Surrogate-model predictions

crystal; functional; remark; work of separation [J/m2]
Yb(100) (Fm-3m)/Pm(0001) (P6_3/mmc) junction; ML-r2SCAN+rVV10; -; 1.7
Sb2Te(0001) (P-3m1)/FeB(001) (Pnma) junction; ML-r2SCAN+rVV10; -; 1.3
I4/mmm TiAl3(101) on I4/mcm Cr5B3(001); ML-r2SCAN+rVV10; -; 4.4
CrN(100) (Fm-3m)/VFeSb(100) (F-43m) junction; ML-r2SCAN+rVV10; -; 1.9
BaTiO3(100) (Amm2)/SrZrO3(100) (Pm-3m) junction; ML-r2SCAN+rVV10; -; 3.1
CaZrO3(100) (Pnma)/TiCoSb(110) (F-43m) junction; ML-r2SCAN+rVV10; -; 2.2
Fm-3m SnTe(100) on P42/nmc ZrO2(001); ML-r2SCAN+rVV10; -; 0.4
Ba2HfS4(001) (I4/mmm)/BaHI(001) (P4/nmm) junction; ML-r2SCAN+rVV10; -; 0.4
Ho(10-10) (P6_3/mmc)/CoGe2(110) (Cmce) junction; ML-r2SCAN+rVV10; -; 3.7
Bi2Te2Se(0001) (R-3m)/BN(111)B (F-43m) junction; ML-r2SCAN+rVV10; -; 0.7
CuAu(110) (P4/mmm)/Nb21S8(100) (I4/m) junction; ML-r2SCAN+rVV10; -; 2.8
Bi2Ru2O7(100) (Fd-3m)/KCl(100) (Fm-3m) junction; ML-r2SCAN+rVV10; this method failed a lab check: work of separation; 0.5
P42/mnm RuO2(101) on Fm-3m ScB12(111); ML-r2SCAN+rVV10; -; 4.1
TiAl3(112) (I4/mmm)/NiGe(011) (Pnma) junction; ML-r2SCAN+rVV10; -; 2.2
Sr(001) deposited on Li-terminated LiAlO2(101); ML-r2SCAN+rVV10; this method failed a lab check: a work of adhesion's change between two substrates; 0.7
Fd-3m Ge(100) on P63mc CdS(10-10); ML-r2SCAN+rVV10; -; 0.9
Cu(111) (Fm-3m)/BaTe3(100) (P-42_1m) junction; ML-r2SCAN+rVV10; this method failed a lab check: work of separation; 1.3
LiPb(01-12) (R-3m)/Nb3Pt(110) (Pm-3n) junction; ML-r2SCAN+rVV10; -; 2.5
PrPt2(110) (Fd-3m)/HfC(100) (Fm-3m) junction; ML-r2SCAN+rVV10; -; 2.6
Pd(100) (Fm-3m)/Pb2ZrTiO6(110) (I4mm) [perovskite (100)] junction; ML-r2SCAN+rVV10; this method failed a lab check: work of separation; 1.4
Cr2AlC(10-10) (P6_3/mmc)/InAs(110) (F-43m) junction; ML-r2SCAN+rVV10; this method failed a lab check: work of separation; 1.2
Pd3S(110) (Cmcm)/HgPo(110) (Fm-3m) junction; ML-r2SCAN+rVV10; -; 2.1
Zn(10-10) (P6_3/mmc)/KAuO2(001) (Pmmm) junction; ML-r2SCAN+rVV10; this method failed a lab check: work of separation; 0.3
P-3m1 PtTe2(0001) on R-3 BaSnF6(11-20); ML-r2SCAN+rVV10; this method failed a lab check: work of separation; 0.2